# ML estimates for materials that may not exist (not simulated directly)

With ML-r²SCAN+rVV10, we obtain for PdTe2S2 in C2/m a visible transmittance T_vis at a film thickness of 10 nm of 38 %.
With ML-r2SCAN meta-GGA, we obtain for MoCaSrTe4 in Pbam a visible transmittance T_vis at a film thickness of 10 nm of 54 %.
Calculations on ZrTa4Ti4GaSi2Pd4 in R-3m with ML-r2SCAN meta-GGA yield a visible transmittance T_vis at a film thickness of 10 nm of 19 %.
Calculations on HoTe4 in P4/mcc with ML-r²SCAN+rVV10 yield a visible transmittance T_vis at a film thickness of 10 nm of 37 %.
With ML-r2SCAN meta-GGA, we obtain for Ca2RuAu in P4/mmm a visible transmittance T_vis at a film thickness of 10 nm of 36 %.
With ML-r2SCAN meta-GGA, we obtain for Ni21Mo2B7 in Fm-3m a visible transmittance T_vis at a film thickness of 10 nm of 20 %.
With ML-r2SCAN meta-GGA, we obtain for Pd4Lu5La3 in Pmm2 a visible transmittance T_vis at a film thickness of 10 nm of 29 %.
With ML-r2SCAN meta-GGA, we obtain for Al4AgMg in C2/m a visible transmittance T_vis at a film thickness of 10 nm of 10 %.
Calculations on InPdV6 in Pm-3 with ML-r2SCAN meta-GGA yield a visible transmittance T_vis at a film thickness of 10 nm of 16 %.
With ML-r2SCAN meta-GGA, we obtain for InVNb2Sc2 in Pmm2 a visible transmittance T_vis at a film thickness of 10 nm of 21 %.
With ML-r2SCAN meta-GGA, we obtain for MgNiSi in Pnma a visible transmittance T_vis at a film thickness of 10 nm of 35 %.
Calculations on Ni6BBi2 in C2/m with ML-r2SCAN meta-GGA yield a visible transmittance T_vis at a film thickness of 10 nm of 24 %.
With ML-r2SCAN meta-GGA, we obtain for Al3Ti2Y50La8 in P2/c a visible transmittance T_vis at a film thickness of 10 nm of 27 %.
With ML-r2SCAN meta-GGA, we obtain for Ca3C2Pd3 in P63/mcm a visible transmittance T_vis at a film thickness of 10 nm of 42 %.
With ML-r2SCAN meta-GGA, we obtain for CoTi4S8 in C2/m a visible transmittance T_vis at a film thickness of 10 nm of 43 %.
With ML-r2SCAN meta-GGA, we obtain for NbRhSiGa2 in P4/nmm a visible transmittance T_vis at a film thickness of 10 nm of 20 %.